# Properties predicted by machine learning for materials that may not exist

According to ML-HSE06, on the structure from r2SCAN, tetragonal AuK4LuO8W (space group P4/mmm) has an electronic permittivity in HSE06 of 3.64. According to ML-HSE06, on the structure from r2SCAN+U, Li6Si2O7 (space group R-3) has an electronic permittivity of 2.46.